Task: estimate the ML-r2SCAN with HSE06's shift result for a-S<sub>52</sub>In<sub>30</sub>Sb<sub>18</sub> (remark: a learned potential made the glass; this method failed a lab check).
Answer: estimated optical gap E<sub>opt</sub> from Tauc extrapolation 1.0 eV

Task: estimate the ML-r2SCAN with HSE06's shift result for amorphous Ta31Ti31Ge27W11 oxide (remark: a learned potential made the glass; this method failed a lab check).
Answer: estimated optical gap E<sub>opt</sub> from Tauc extrapolation 4.3 eV